Estimated by a model fitted to DFT

1. α-Al2O3 (R-3c), Cl on O's site next to Ge on Al's site: ML-predicted DFT-HSE06 (remark: shallow levels aren't counted) double acceptor level (2-/-) above Ev 7.34 eV
2. h-boron nitride, N_{B}–Cr_{i} center: ML-estimated DFT-HSE06 (remark: shallow levels aren't counted) acceptor level (-/0) above Ev 5.25 eV
3. fluorite calcium difluoride, Re_{Ca}–S_{F} center: estimated DFT-HSE06 (remark: shallow levels aren't counted) triple acceptor level (3-/2-) above Ev 9.4 eV
4. ordered Hf0.5Zr0.5O2 (Pc), C_{Hf}–Fe_{i} center, ordered alloy structure: ML-predicted DFT-HSE06 (remark: shallow levels aren't counted) donor level (0/+) above Ev 3.48 eV
5. wurtzite gallium mononitride, F_{N}–Be_{i} center: estimated DFT-HSE06 (remark: shallow levels aren't counted) transition level (0/2+) above Ev 2.94 eV
6. monoclinic hafnium(IV) oxide, Cu_{Hf}–Mo_{Hf} center: surrogate DFT-HSE06 (remark: shallow levels aren't counted) transition level (4-/3-) above Ev 5.21 eV
7. rutile GeO2 (P42/mnm), Y on Ge's site next to interstitial Ni: ML-estimated DFT-HSE06 (remark: shallow levels aren't counted) donor level (0/+) above Ev 2.34 eV
8. zircon-type ZrSiO4, Ta_{Si}–Cl_{i} center: surrogate DFT-HSE06 (remark: shallow levels aren't counted) acceptor level (-/0) above Ev 5.57 eV
9. α-quartz silicon(IV) oxide, Sn_{Si}–Y_{Si} center: surrogate DFT-HSE06 (remark: shallow levels aren't counted) acceptor level (-/0) above Ev 2.28 eV
10. 4H-carborundum, Cl_{C}–Li_{i} center: estimated DFT-HSE06 (remark: shallow levels aren't counted) acceptor level (-/0) above Ev 3.11 eV
11. β-trisilicon tetranitride, Na_{Si}–Sn_{Si} center: estimated DFT-HSE06 (remark: shallow levels aren't counted) acceptor level (-/0) above Ev 0.94 eV
12. C (carbon) (Fd-3m), As_{C}–Se_{C} center: surrogate DFT-HSE06 (remark: shallow levels aren't counted) acceptor level (-/0) above Ev 4.49 eV
13. diamond cubic Si (Fd-3m), P on Si's site next to interstitial Cu: surrogate DFT-HSE06 (remark: shallow levels aren't counted) double donor level (+/2+) above Ev 0.53 eV
14. cubic Sc2O3 (Ia-3), Cu on Sc's site next to Mg on Sc's site: ML-estimated DFT-HSE06 (remark: shallow levels aren't counted) triple acceptor level (3-/2-) above Ev 3.28 eV
15. cubic yttrium sesquioxide (Ia-3), Ca_{Y}–Cu_{i} center: ML-predicted DFT-HSE06 (remark: shallow levels aren't counted) double donor level (+/2+) above Ev 0.68 eV
16. rhombohedral perovskite lanthanum aluminium oxide, Si_{La}–Zn_{Al} center: ML-estimated DFT-HSE06 (remark: shallow levels aren't counted) triple donor level (2+/3+) above Ev 0.01 eV
17. c-diindium trioxide, Be_{In}–Mg_{In} center: ML-DFT-HSE06 (remark: shallow levels aren't counted) donor level (0/+) above Ev 0.84 eV
18. β-Ga2O3 (C2/m), F on O's site next to interstitial Cu: ML-predicted DFT-HSE06 (remark: shallow levels aren't counted) triple donor level (2+/3+) above Ev 1.46 eV
19. zincblende Si0.5Ge0.5 (F-43m), Bi_{Si}–Cr_{i} center, ordered alloy structure: surrogate DFT-HSE06 (remark: shallow levels aren't counted) donor level (0/+) above Ev 0.9 eV
20. wurtzite zinc monoxide (P63mc), Mn_{Zn}–Zn_{i} center: estimated DFT-HSE06 (remark: shallow levels aren't counted) double donor level (+/2+) above Ev 2.15 eV
21. diamond-cubic germanium (Fd-3m), vanadium interstitial defect neighboring a vanadium interstitial defect: estimated DFT-HSE06 (remark: shallow levels aren't counted) donor level (0/+) above Ev 0.45 eV
22. molybdenite (moly disulfide) (P63/mmc), Cu_{Mo}–P_{S} center: ML-DFT-HSE06 (remark: shallow levels aren't counted) double acceptor level (2-/-) above Ev 0.69 eV
23. monoclinic zirconium(IV) oxide, Ta_{Zr}–Cl_{i} center: ML-predicted DFT-HSE06 (remark: shallow levels aren't counted) acceptor level (-/0) above Ev 4.62 eV
24. cubic gallium monoarsenide, Fe_{Ga}–N_{i} center: ML-predicted DFT-HSE06 (remark: shallow levels aren't counted) acceptor level (-/0) above Ev 0.75 eV
25. cubic cadmium(II) telluride, Mn_{Cd}–Vac_{Cd} center: ML-estimated DFT-HSE06 (remark: shallow levels aren't counted) double acceptor level (2-/-) above Ev 0.78 eV